A fitted model's guesses for real and hypothetical materials (not first-principles results).

[ML-DFT (r2SCAN)] calcium yttrium thorium selenide (CaY2Th4Se12) (space group No. 162): hole effective mass = 1.12 m₀
[ML-hybrid DFT (HSE06)] calcium aluminum tantalum oxide (Ca2AlTaO6) (space group No. 8): predicted bandgap energy = 5.33 eV
[an ML model of the study of a defect (r2SCAN, against HSE06's band edges)] Zn3BaO4 (space group I-42m), Cl on O's site (remark: further charges may be stable): defect formation enthalpy at mid-gap E_F under the growth conditions most favourable to the defect = 0.33 eV
[ML-DFT (r2SCAN)] O3SeSn2 (space group No. 46): ion-clamped dielectric constant (r²SCAN) = 5.22
[ML-DFT (r2SCAN)] Ti-Co-Al compound TiCoAl (space group No. 62): resistivity ρ at 300 K = 72 μΩ-cm
[ML-r2SCAN+rVV10] CaMoO4 (001)/MgPd (110) (remark: this method failed a lab check): interface separation energy = 1.00 J/m2
[ML-r2SCAN+U] Mn3V2Si3O12 (space group I4cm): hole effective mass = 14.4 m₀
[ML-RPBE] TaNi2Rh (space group I4/mmm), (001) surface: vacuum work function = 4.38 eV
[ML-r2SCAN+rVV10] Zn4SnGe2SiP8 (space group P-4): bulk elastic modulus = 86 GPa
[ML-r2SCAN+U] cesium strontium iron oxide (CsSrFe3O6) (space group No. 29), (010) surface, from the bulk band edges: ionization potential = 5.31 eV
[ML-DFT (r2SCAN)] Cd2MgSTe2 (space group No. 36): static k value = 9.1
[ML-DFT (r2SCAN)] AlZr/a-Al2O3 stack, interfacial oxygen 2 nm⁻² (remark: a learned potential made the glass; this method failed a lab check): EWF = 3.74 eV